Surrogate-model predictions

Crystal, Theory, Remark, Work of separation (WoS) [J/m2]
β-W(100)/orthorhombic SiSe2(110) junction, ML-r2SCAN+rVV10, this method failed a lab check: work of separation, 1.9
Fm-3m ScB12(110) on Pm-3m TiTc(110), ML-r2SCAN+rVV10, -, 5.44
cubic LiBr(110)/orthorhombic AgCuS(010) junction, ML-r2SCAN+rVV10, -, 0.38
P63/mmc Cd(10-10) on P6/mmm YGa2(10-11), ML-r2SCAN+rVV10, -, 1.77
hexagonal TaB2(10-11)/bcc Cs(111) junction, ML-r2SCAN+rVV10, -, 0.72
rutile RuO2(110)/orthorhombic RuSb2(010) junction, ML-r2SCAN+rVV10, this method failed a lab check: work of separation, 1.55
trigonal TiTe2(0001)/β-Ag2MoO4(111) junction, ML-r2SCAN+rVV10, this method failed a lab check: work of separation, 0.43
fcc Ag(110)/tetragonal TiAlN2(001) [rock salt (100)] junction, ML-r2SCAN+rVV10, -, 1.69
cubic K2SnCl6(100)/monoclinic TiS3(001) junction, ML-r2SCAN+rVV10, -, 0.14
P63mc ZnS(0001)B on Fm-3m CaF2(111), ML-r2SCAN+rVV10, -, 0.43
cubic Co2MnGa(110)/orthorhombic Sr2Nb2O7(010) junction, ML-r2SCAN+rVV10, this method failed a lab check: work of separation, 1.27
Imm2 Cu2GeTe3(010) on P42/mnm V8N(100), ML-r2SCAN+rVV10, -, 2.61
MoSi2-type TaNi2(001)/half-Heusler YNiSb(100) junction, ML-r2SCAN+rVV10, this method failed a lab check: work of separation, 3
orthorhombic ScSi(010)/hexagonal WC(11-20) junction, ML-r2SCAN+rVV10, -, 2.95
PuBr3-type DyCl3(001)/cubic InAs(110) junction, ML-r2SCAN+rVV10, -, 0.25
cubic Ca3SnO(110)/rock-salt LiI(110) junction, ML-r2SCAN+rVV10, -, 0.61
WC-type ZrTe(11-20)/trigonal Te(10-10) junction, ML-r2SCAN+rVV10, this method failed a lab check: work of separation, 0.97
bcc Li(110)/zircon-type HfSiO4(110) junction, ML-r2SCAN+rVV10, this method failed a lab check: work of separation, 1.38
tetragonal Ti5Si4(001)/orthorhombic Ag2SiO3(001) junction, ML-r2SCAN+rVV10, this method failed a lab check: work of separation, 2.96
Pbcn W2C(010) on Cmc21 WP2(010), ML-r2SCAN+rVV10, -, 3.33
bcc Na(100)/C15 YPt2(100) junction, ML-r2SCAN+rVV10, -, 1.34
monoclinic ZnWO4(010)/half-Heusler NdPdBi(110) junction, ML-r2SCAN+rVV10, -, 1.12
Fm-3m LaMg3(111) on C2/m TaAs2(20-1), ML-r2SCAN+rVV10, -, 2.4
trigonal Ag2F(01-11)/cubic NiMnSb(110) junction, ML-r2SCAN+rVV10, -, 1.77